Q: What does ML-r²SCAN give for intermetallic La2Ga4NiPt (space group Amm2)?
A: The lowest plasmon frequency is 13.3 eV.

Task: estimate the ML-r²SCAN result for BaCa3Ir (space group Pm-3m).
Answer: lowest plasmon frequency 6.2 eV

Task: estimate the ML-r²SCAN result for intermetallic ZrAg3In (space group Cmcm).
Answer: lowest plasmon frequency 11.0 eV

Task: estimate the ML-r²SCAN result for Ti4SbS8 (space group P63/mmc).
Answer: lowest plasmon frequency 18.1 eV